Surrogate-model predictions

Calculations on a nearest-neighbor N_i–Mn_i pair in c-Si with ML-HSE06 hybrid DFT (remark: shallow levels aren't counted) yield a (+1/0) level relative to the valence band maximum of 0.6 eV. With surrogate HSE06 hybrid DFT, we obtain for a nearest-neighbor N_i–H_i pair in rutile SnO2 (remark: shallow levels aren't counted) a (+4/+3) level relative to the valence band maximum of 0.06 eV. With ML-HSE06 hybrid DFT, we obtain for vanadium at an interstitial site neighboring a vacant Y site in cubic Y2O3 (remark: shallow levels aren't counted) a (+1/0) level relative to the valence band maximum of 1.21 eV. Calculations on interstitial C next to interstitial Ni in diamond-cubic Ge (Fd-3m) with surrogate HSE06 hybrid DFT (remark: shallow levels aren't counted) yield a (0/-1) level relative to the valence band maximum of 0.65 eV.